Machine-learning estimates for real and hypothetical materials (not first-principles results).

With ML-r2SCAN meta-GGA, we obtain for a crystalline W3MoN4/amorphous hafnium oxide gate stack (remark: a learned potential made the glass; this method failed a lab check) an eWF of 4.78 eV.
With ML-r2SCAN meta-GGA, we obtain for an AlBa/amorphous zirconia gate stack (remark: a learned potential made the glass; this method failed a lab check) an eWF of 3.56 eV.
With ML-r2SCAN meta-GGA, we obtain for a crystalline IrTc/amorphous hafnium oxide gate stack, with 7 O/nm² at the interface (remark: a learned potential made the glass; this method failed a lab check) an eWF of 5.55 eV.
Calculations on a largely disordered Al3Pt/amorphous zirconia gate stack with ML-r2SCAN meta-GGA (remark: a learned potential made the glass; this method failed a lab check) yield an eWF of 3.60 eV.